Output of a DFT surrogate for possibly hypothetical materials:

ML-r2SCAN meta-GGA predicts that SiO2/HfO2 (amorphous, dipole layer: Pm oxide, cation dose: 10.9×10¹⁴/cm²) (remark: a learned potential made the glass; this method failed a lab check; the HfO2 is largely crystalline) has a shift in threshold voltage of -0.546 V.